All results below come from a machine-learned surrogate that estimates what the named method would give; none is a calculation or measurement. Some random noise has been added.

Going by ML-estimated DFT-r2SCAN, the segregation energy (final minus initial energy as the dopant leaves the semiconductor interior for the best interface site) for one Mo atom in an interstitial position at the plane of contact between LaGe and SiGe(100) (remark: an idealized interface) should be -1.6 eV.
The ML-estimated DFT-r2SCAN value of the interfacial dopant segregation energy for the As-on-Ge substitution at the Ir₂Si (Co2Si type)/Ge(100) interface (remark: an idealized interface) is -1.1 eV.
System: the Pt interstitial where Bi (arsenic type) meets Ge(111) (remark: an idealized interface); functional: ML-estimated DFT-r2SCAN; segregation energy per atom (most stable interface position minus a position inside the semiconductor): -1.1 eV.
This section concerns the MoSi₂/Ge(111) interface with substitutional Si (remark: an idealized interface), whose segregation energy per atom (most stable interface position minus a position inside the semiconductor) in ML-estimated DFT-r2SCAN is about 0.1 eV.
In the ML-estimated DFT-r2SCAN description of an interstitial Li atom where ErPt₃ meets SiGe(100) (remark: an idealized interface), the segregation energy (negative when the best interface site is more stable than a site inside the semiconductor) is -1.0 eV.
If ML-estimated DFT-r2SCAN is used for Sn substituting for Si located at the Si(111)/NbGe₂ boundary (remark: an idealized interface), the resulting solute segregation energy (energy with the dopant at its preferred interface site less that with it in the semiconductor) is -0.77 eV.
When one F atom in an interstitial position at the interface that SiGe(100) forms with a-ScTaO₄ (remark: an idealized interface; a learned potential made the glass) is treated with ML-estimated DFT-r2SCAN, the segregation energy (energy change on moving the dopant from inside the semiconductor to its most stable interface site) is -1.4 eV.
Checked the ML-estimated DFT-r2SCAN best-site segregation energy (interface minus semiconductor interior) for the Re/SiGe(110) interface with the Fe interstitial (remark: an idealized interface) and got about -2.5 eV.
System: the F interstitial in the interfacial region of a-CaO/Si(100) (remark: an idealized interface; a learned potential made the glass); functional: ML-estimated DFT-r2SCAN; segregation energy (negative when the best interface site is more stable than a site inside the semiconductor): -1.29 eV.
Evaluating the interface segregation energy for an interstitial N atom sitting between the Pd₂Ge (Fe2P type) film and the Ge(111) surface (remark: an idealized interface) with ML-estimated DFT-r2SCAN gives -1.11 eV.
Note that the ML-estimated DFT-r2SCAN interfacial segregation energy for a single Ru interstitial at the interface of a-CaO on Si(100) (remark: an idealized interface; a learned potential made the glass) is -0.6 eV.
The entry for substitutional In at the Y₃Si₅ (AlB2 type with ordered vacancies)/SiGe(100) interface (remark: an idealized interface) records the ML-estimated DFT-r2SCAN solute segregation energy (energy with the dopant at its preferred interface site less that with it in the semiconductor) as -1.3 eV.
This section concerns the Hf/Si(110) heterointerface hosting a single Cr interstitial (remark: an idealized interface), whose dopant segregation energy in ML-estimated DFT-r2SCAN is about -2.3 eV.
Applied to B at an interstitial site at the SiGe(110) face beneath a layer of NiSi (MnP type) (remark: an idealized interface), ML-estimated DFT-r2SCAN gives the interface segregation energy as about -2.53 eV.
The short answer is that the ML-estimated DFT-r2SCAN segregation energy (final minus initial energy as the dopant leaves the semiconductor interior for the best interface site) for the TaCr₂ (relaxed from COD 1527318)/Si(111) heterointerface hosting the Nb interstitial (remark: an idealized interface) is about -2.7 eV.
Result for the Nb interstitial located at the Si(100)/Ni₃Sn₄ (relaxed from COD 2106093) boundary (remark: an idealized interface), ML-estimated DFT-r2SCAN level, best-site segregation energy: -2.06 eV.
The short answer is that the ML-estimated DFT-r2SCAN solute segregation energy (energy with the dopant at its preferred interface site less that with it in the semiconductor) for Cl at an interstitial site where a-Al₂O₃ meets Si₃Ge(001) (remark: an idealized interface; a learned potential made the glass) is -2.55 eV.
